Values estimated by a neural network for possibly hypothetical materials.

BaTaF7 [Pa-3]
functional: ML-r²SCAN0
total (electronic + ionic) dielectric constant: 8.8

TaK3AsF13 [No. 4]
functional: ML-r2SCAN meta-GGA
total (electronic + ionic) dielectric constant: 5.78

Cd2AlSbCl4 [I41/a]
functional: ML-r²SCAN and r²SCAN+rVV10
total (electronic + ionic) dielectric constant: 7.6

neodymium oxyselenide (Nd2O2Se) [No. 139]
functional: ML-r2SCAN meta-GGA
total (electronic + ionic) dielectric constant: 20.6

MgCdGe2P4 [No. 82]
functional: ML-r2SCAN meta-GGA
total (electronic + ionic) dielectric constant: 11.8

LaHfF7 [P21]
functional: ML-r2SCAN meta-GGA
total (electronic + ionic) dielectric constant: 7.6

gallium(III) sulfide (Ga2S3) [No. 122]
functional: ML-r²SCAN and r²SCAN+rVV10
total (electronic + ionic) dielectric constant: 8.8

C12H8N4O9 [No. 2]
functional: ML-HSE06 hybrid DFT
total (electronic + ionic) dielectric constant: 4.62